Formula & Symmetry & Case & Theory & Remark & Result \\
\hline
Mg3PoSe2 & No. 5 & - & ML-r²SCAN+rVV10 & - & G 14.9 GPa \\
Ge3O5 & No. 12 & (001) face & ML-r²SCAN & - & surface energy 0.34 J m⁻² \\
N2Nb2Sc & No. 182 & - & ML-r²SCAN & - & predicted band gap Eg 0.00 eV \\
WSr gate electrode on a-ZrO2 & - & - & ML-r²SCAN & a learned potential made the glass & work of separation with slabs frozen at the interface geometry 2.73 J m⁻² \\
AlN/In0.3125Al0.25Ga0.4375N on GaN(10−10) & - & - & ML-HSE06+SOC & this method failed a lab check & barrier height for electrons going from AlN to In0.3125Al0.25Ga0.4375N -1.58 eV \\
Au4In2Sr & No. 139 & - & ML-r²SCAN & - & ΔEf -0.48 eV/atom \\
KTlHgS2 & P2/c & - & ML-r²SCAN+rVV10 & - & effective mass of electrons 0.52 m_0 \\
B4Cr8GeIn2N3 & No. 140 & - & ML-r²SCAN & - & ΔEf -0.36 eV/atom \\